crystal & symmetry & system & method & remark & result \\
\hline
tetragonal Ba4Sb2O(001)/chalcopyrite-type CuPN2(100) heterojunction, lattice match 2 & - & - & ML-r2SCAN+rVV10 with HSE06 band edges & - & hole barrier from Ba4Sb2O into CuPN2 1.20 eV \\
ordered ZrGe0.5Si0.5 & P21/m & (10-1)-oriented surface & ML-RPBE & - & adsorption energy of atomic hydrogen at the GGA-RPBE level -0.05 eV \\
La3AgSiSe7 & P63 & Ag on La's site & ML-HSE06 hybrid DFT & further charges may be stable & (0/-) level relative to the valence band maximum 0.31 eV \\
Pd alloyed with Fe (T = 450 K) & - & - & ML-r2SCAN meta-GGA & - & grain boundary segregation free energy -0.09 eV \\
Ba3SrRu2O9 & P-3m1 & - & ML-r2SCAN meta-GGA & without LO-TO splitting & top zone-centre optical mode 769 1/cm \\
monolayer SnSe on ZrSiSe & - & - & ML-r2SCAN+rVV10 & - & work of separation without relaxation 0.38 J/m2 \\
ordered Mg0.5Zn0.5AlInS4 & P212121 & (010)-oriented surface & ML-r2SCAN meta-GGA & - & surface formation energy 0.55 J/m2 \\
amorphous Si0.5P0.24B0.2Ge0.06Ox & - & - & ML-r2SCAN+rVV10 & a learned potential made the glass & density 2.35 g/cm3 \\
CsC2SbH6Se2 & P-1 & (111)-oriented surface & an ML model of the study of adsorption in HSE06 (starting from r2SCAN's structures) & - & E_ads(F) from HSE06 0.57 eV \\
La(111)/ScB2(10−11) interface & - & - & ML-r2SCAN+rVV10 & this method failed a lab check & work of separation 2.50 J/m2 \\
Fm-3m KF(100) on Fm-3m Na2Se(111) & - & - & ML-r2SCAN+rVV10 & this method failed a lab check & work of separation 0.33 J/m2 \\
monolayer GaTe on NbN(100) & - & - & ML-r2SCAN+rVV10 with HSE06 band edges & this method failed a lab check & n-type Schottky barrier 0.28 eV \\
YPt3 on GaN(10-10) & - & - & ML-r2SCAN meta-GGA & - & energy per unit interface area 0.95 J/m2 \\
Hf3TeS5 & P31m & N_{S} center & ML-DD-RSH-CAM & further charges may be stable & (0/-) level relative to the valence band maximum 0.01 eV \\
Fe(110)/NaTaO3(001) interface & - & - & ML-r2SCAN+rVV10 & this method failed a lab check & work of separation 1.63 J/m2 \\
YGa2/H-terminated diamond(100) contact & - & - & ML-r2SCAN with HSE06 band edges & this method failed a lab check & n-type Schottky barrier 4.07 eV \\
MgGa2SnN4 & I-42m & interstitial Mg (Mg_{i}) diffusion, ion charge: 2, path: the easiest & ML-r2SCAN on a learned potential's paths & - & migration barrier 2.11 eV \\
BaSr2Li2Pt3 & Pm-3m & (110)-oriented surface & ML-r2SCAN meta-GGA & - & electron work function 2.40 eV \\
β-AlIn0.25Ga0.75O3/β-AlIn0.5Ga0.5O3 on β-Ga2O3(−201) & - & - & an ML model of a dielectric-dependent hybrid with spin–orbit coupling & this method failed a lab check & hole barrier from β-AlIn0.25Ga0.75O3 into β-AlIn0.5Ga0.5O3 -0.30 eV \\
junction between AlxGa1−xAs (x = 0.25) and GaAs1−xPx (x = 0.125), coherently strained to (001)-oriented InAs & - & - & ML-HSE06 with spin–orbit coupling & this method failed a lab check & electron barrier from Al0.25Ga0.75As into GaAs0.875P0.125 -0.14 eV \\
ZnAu2SnS4 & C2/m & Zn vacancy & ML-r2SCAN+rVV10 with HSE06 band edges & further charges may be stable & (0/-) level relative to the valence band maximum 0.15 eV \\
ZrNi/Cd2SeTe(001) contact & - & - & ML-r2SCAN meta-GGA & - & energy per unit interface area -0.13 J/m2 \\
a-Hf0.9La0.1O1.95 deposited on SiGe & - & - & ML-r2SCAN with hybrid band edges & a learned potential made the glass; this method failed a lab check & conduction band offset (Hf0.9La0.1O1.95 relative to SiGe) 2.09 eV \\
K3Ta3B7AuO21 & Pmmm & V_{K} center, in the growth that favours it most & ML-r2SCAN with HSE06 band edges & further charges may be stable & defect formation energy at mid-gap 1.07 eV \\
In0.5625Al0.4375Sb/GaAs0.1875Sb0.8125 on AlAs0.125Sb0.875(001) & - & - & ML-HSE06 with spin–orbit coupling & this method failed a lab check & hole barrier from In0.5625Al0.4375Sb into GaAs0.1875Sb0.8125 0.02 eV \\
hexagonal Na3As(0001)/tetragonal AgYTe2(001) heterojunction & - & - & ML-r2SCAN+rVV10 with HSE06 band edges & - & hole barrier from Na3As into AgYTe2 0.44 eV \\
FrFeMoO5 & Pnma & - & ML-r2SCANh & - & predicted bandgap energy 3.67 eV \\
SrBiO(BO3) & C2/m & (010)-oriented surface, from the bulk band edges & ML-r2SCAN meta-GGA & - & ionization potential (IP) 5.61 eV \\
orthorhombic Y3GaO6(110) with a tetragonal Ni3P(110) overlayer & - & - & ML-r2SCAN+rVV10 with HSE06 band edges & this method failed a lab check & n-type Schottky barrier 2.27 eV \\
magnesium gallium selenide & P2/m & - & ML-r2SCAN+rVV10 & - & predicted bandgap energy 1.55 eV \\
Sc2NiAu & P4/mmm & (201)-oriented surface & ML-r2SCAN+rVV10 & - & surface formation energy 1.58 J/m2 \\
MgRh2Ge2 & P21/m & - & ML-r2SCAN meta-GGA & - & plasma frequency 3.74 eV \\